amorphous SiO2/HfO2 with an oxide layer of 75% P and 25% Ta by ML-r²SCAN (remark: a learned potential made the glass; this method failed a lab check; the HfO2 is largely crystalline) → ΔVth -0.524 V
crystalline WRuN₂/a-HfSiO₄ gate stack by ML-r²SCAN (remark: a learned potential made the glass) → unrelaxed W_sep 1.09 J m⁻²
amorphous silicon yttrium titanium lanthanum oxide (Y/(Si+Y+Ti+La) = 0.11, Ti/(Si+Y+Ti+La) = 0.06, La/(Si+Y+Ti+La) = 0.04) by ML-r²SCAN (remark: a learned potential made the glass) → predicted Eg including tail states 3.73 eV
Pd₅Al₃ (Pbam, no. 55), (Al_Pd + Pd_Al) defect complex, charge: 0 by ML-r²SCAN → ΔE for site exchange of a nearby atom pair 1.25 eV
B₁₅.₄Al₁₅Ge₈.₁O₆₁.₆ glass by ML-r²SCAN (remark: a learned potential made the glass) → static dielectric constant ε0 6.02
Al5Fe5Co5Ge7 (Fdd2), (111) surface by ML-r²SCAN → surface formation energy 1.51 J m⁻²
LaAl₀.₂₅In₀.₇₅O₃/strontium titanate heterostructure on a (001) PbZrO₃ substrate by an ML model of a dielectric-dependent hybrid+SOC (remark: this method failed a lab check) → valence band step from the second layer to the first layer -0.32 eV
crystalline NbZr/a-ZrO₂ gate stack by ML-r²SCAN (remark: a learned potential made the glass; this method failed a lab check) → effective metal work function 3.65 eV
CuBF4 (I-4) by ML-r2SCANh → low-frequency dielectric constant 4.60
amorphous Fe60Nb26Sc14 by ML-r²SCAN (remark: a learned potential made the glass) → energy of formation ΔEf 0.14 eV per atom
La4ON2 (Imm2) by ML-r²SCAN → room-temperature resistivity 79 μΩ-cm
SrRu₆Sn₃Sb (I4mm, no. 107), point defect Vac_{Ru} (q = 0), ruthenium-rich environment by ML-r²SCAN → energy of formation 0.03 eV
CuInHfSe₃ (Cmcm, no. 63) by ML-r²SCAN → shear modulus of elasticity 21.8 GPa
Ag₃IrTe₆ (213̄1) surface (P3̄1c, no. 163) by ML-r2SCAN+rVV10 → surface formation energy 0.51 J m⁻²
Ca2O(SO4) (C2/m), temperature: 300 by ML-r²SCAN → lattice contribution to the thermal conductivity at 300 K (directional average, single isotope per element, r2SCAN + BTE) 1.91 W/(m·K)
GaSb₃O₉ (P2₁/c, no. 14) by ML-r²SCAN → low-frequency dielectric constant 11.6